Estimated by a model fitted to DFT

## beta-Ga2O3, (Si_{O} + Ge_{Ga}) complex
ML-estimated HSE06 results
remark: shallow levels aren't counted
E(0/−) - E_VBM: 3.15 eV

## alpha-Al2O3, (Li_{Al} + Cd_{Al}) complex
ML-estimated HSE06 results
complex binding energy (positive means attraction) for Fermi level at the valence band maximum: 0.07 eV

## Ge, (Na_{i} + Li_{i}) complex
surrogate HSE06 results
complex binding energy (positive means attraction) for (Li_{i}-Na_{i})²⁺ formed from Li_{i}⁺ + Na_{i}⁺: -0.2 eV

## ZnSe, (Sr_{Zn} + Sc_{Zn}) complex
ML-HSE06 results
complex binding energy (positive means attraction) for (Sc_{Zn}-Sr_{Zn})⁺ formed from Sc_{Zn}⁺ + Sr_{Zn}⁰: 0.05 eV

## m-HfO2, (Co_{i} + Sn_{Hf}) complex
ML-estimated HSE06 results
remark: shallow levels aren't counted
E(3+/2+) - E_VBM: 1.35 eV

## rutile TiO2 (P42/mnm), C on O's site next to interstitial H
ML-predicted HSE06 results
remark: shallow levels aren't counted
E(3+/+) - E_VBM: 2.52 eV

## MgO, (Cd_{Mg} + Al_{Mg}) complex
surrogate HSE06 results
remark: shallow levels aren't counted
E_CBM - E(2+/+): 5.95 eV

## zinc-blende ZnS (F-43m), Ti on Zn's site next to interstitial Li
ML-HSE06 results
complex binding energy (positive means attraction) for (Ti_{Zn}-Li_{i})⁰ formed from Ti_{Zn}⁰ + Li_{i}⁰: 0.76 eV

## HfZrO4 (Pc), (F_{i} + V_{Zr}) complex, an ordered alloy
ML-predicted HSE06 results
complex binding energy (positive means attraction) for (V_{Zr}-F_{i})³⁻ formed from V_{Zr}²⁻ + F_{i}⁻: 1.53 eV

## tetragonal GeO2, (C_{i} + Ta_{Ge}) complex
ML-predicted HSE06 results
complex binding energy (positive means attraction) for Fermi level in the middle of the gap: -0.24 eV

## zinc-blende SiGe (F-43m), Sn on Ge's site next to interstitial Ni, an ordered alloy
ML-estimated HSE06 results
complex binding energy (positive means attraction) for (Sn_{Ge}-Ni_{i})⁺ formed from Sn_{Ge}⁰ + Ni_{i}⁺: 0.06 eV

## monoclinic ZrO2, (Nb_{Zr} + Cl_{O}) complex
ML-estimated HSE06 results
remark: shallow levels aren't counted
E(2+/+) - E_VBM: 3.41 eV

## 4H-SiC, vanadium interstitial neighboring substitutional magnesium on the silicon site
ML-HSE06 results
complex binding energy (positive means attraction) for Fermi level at the conduction band minimum: 0.93 eV

## GaN, (N_{i} + As_{Ga}) complex
ML-predicted HSE06 results
complex binding energy (positive means attraction) for (As_{Ga}-N_{i})²⁺ formed from As_{Ga}²⁺ + N_{i}⁰: 0.45 eV

## beta-Si3N4, (Mg_{Si} + C_{Si}) complex
surrogate HSE06 results
complex binding energy (positive means attraction) for (C_{Si}-Mg_{Si})⁺ formed from C_{Si}⁺ + Mg_{Si}⁰: 1.54 eV

## wurtzite BeO, (O_{Be} + K_{Be}) complex
ML-estimated HSE06 results
complex binding energy (positive means attraction) for neutral pair from neutral constituents: 3.61 eV

## cubic In2O3, (Cu_{i} + C_{O}) complex
surrogate HSE06 results
remark: shallow levels aren't counted
E(5+/3+) - E_VBM: 1.71 eV

## CdTe, (Li_{i} + C_{Te}) complex
surrogate HSE06 results
complex binding energy (positive means attraction) for neutral pair from neutral constituents: 1.44 eV

## Si, (Pt_{Si} + Pd_{Si}) complex
ML-predicted HSE06 results
remark: shallow levels aren't counted
E(2+/+) - E_VBM: 0.06 eV

## C (Fd-3m), O on C's site next to interstitial N
surrogate HSE06 results
complex binding energy (positive means attraction) for neutral pair from neutral constituents: 4.41 eV

## α-quartz SiO2 (P3221), Be on Si's site next to P on O's site
ML-predicted HSE06 results
complex binding energy (positive means attraction) for neutral pair from neutral constituents: 5.3 eV

## zircon-type ZrSiO4, diffusion of the S_{O}-V_{O} complex, net charge 0
ML-predicted HSE06 results
migration barrier: 4.17 eV

## hafnon (HfSiO4), (Ni_{i} + F_{O}) complex
estimated HSE06 results
complex binding energy (positive means attraction) for neutral pair from neutral constituents: 1.02 eV

## Si2N2O (Cmc21), Mo on Si's site next to N on O's site
ML-HSE06 results
complex binding energy (positive means attraction) for neutral pair from neutral constituents: 2.13 eV

## C54 TiSi2, diffusion of the Ru_{Si}-V_{Si} complex
ML-predicted r2SCAN results
migration barrier: 1.43 eV

## A-La2O3, (Mn_{i} + K_{i}) complex
estimated HSE06 results
complex binding energy (positive means attraction) for (K_{i}-Mn_{i})⁺ formed from K_{i}⁺ + Mn_{i}⁰: 0.15 eV

## AlN, (Fe_{i} + Fe_{Al}) complex
surrogate HSE06 results
remark: shallow levels aren't counted
E(0/−) - E_VBM: 4.13 eV

## TaC (Fm-3m), Re migration by the vacancy mechanism, rock-salt, on C's site, paired with a vacancy of C
surrogate r2SCAN results
migration barrier: 4.22 eV

## fluorite-type NiSi2, diffusion of the Pt_{Si}-V_{Si} complex
ML-r2SCAN results
migration barrier: 2.02 eV

## GaP (F-43m), Mn migration by the interstitial mechanism, zinc-blende, charge +2
ML-estimated r2SCAN results
migration barrier: 0.9 eV

## GaAs, (Fe_{i} + P_{Ga}) complex
ML-estimated HSE06 results
complex binding energy (positive means attraction) for (P_{Ga}-Fe_{i})⁰ formed from P_{Ga}⁰ + Fe_{i}⁰: 0.57 eV

## c-BN, (W_{B} + S_{N}) complex
ML-estimated HSE06 results
complex binding energy (positive means attraction) for Fermi level at the conduction band minimum: 1.88 eV